Al3As4In (space group P-43m), Sn-on-In substitution (SnIn)
functional: ML-r2SCAN with HSE06 band edges
remark: further charges may be stable
transition level above valence band (0/-1): 2.1 eV

Au2Se4SnSr (space group I222), Li-on-Sr substitution (LiSr)
functional: ML-HSE
remark: further charges may be stable
transition level above valence band (0/-1): 0.0 eV